A fitted model's guesses for known or invented materials:

Within ML-RPBE, the (11-1) surface plane of Ta5Se8 (space group C2/m) is found to have a RPBE-calculated hydrogen adsorption energy ΔE_H* of 0.30 eV.
The (001) surface plane of La4COS2 (space group P2/m) was studied in an ML model of the study of adsorption in HSE06 (starting from r2SCAN's structures), where its CH3 adsorption energy (HSE06) equals 0.04 eV.